Predictions of a model fitted to DFT

## monoclinic Co6CrCl11 (space group C2/m)
ML-r2SCAN+rVV10 results
mean electron effective mass: 11 electron masses

## ScTiSbO6 (space group P21212)
ML-r²SCAN results
mean electron effective mass: 1.8 electron masses

## Nd6CO7 (space group P312)
ML-r²SCAN results
mean electron effective mass: 0.8 electron masses

## Cs4K2Ba3Np3Te12 (space group P21/m)
ML-r2SCAN+rVV10 results
mean electron effective mass: 8 electron masses